Machine-learning estimates, not calculations

ML-r2SCAN+rVV10 predicts that P63/mmc RhTe(10-11) on Im-3m Nb(100) has a work of separation W<sub>sep</sub> of 4 J/m². ML-r2SCAN+rVV10 predicts that P6<sub>4</sub>22 TaSi<sub>2</sub> (10-10) on a R-3m NaInSe<sub>2</sub> (11-20) substrate (remark: this method failed a lab check: work of separation) has a work of separation W<sub>sep</sub> of 1.61 J/m².